Estimates, from a fitted model

# ML-estimated E_g [electron volts]
Eu$_2$K$_2$Dy$_2$Sb$_2$S$_{11}$ is 1.22
Ni2ScSb0.85N0.15O6 is 2.97
Cu$_{1.75}$Ag$_{0.25}$ZnSnSe$_4$ is 1.00
CsF0.9H0.1 is 8.29
In$_{0.59}$Ga$_{0.41}$P is 1.85
GaSe$_{0.6}$S$_{0.4}$ is 2.27
Rb$_2$SnBr$_{5.72}$I$_{0.28}$ (Fm$\bar{3}$m, no. 225) is 2.55
In0.1Ga0.9Sb0.827N0.173 is 0.47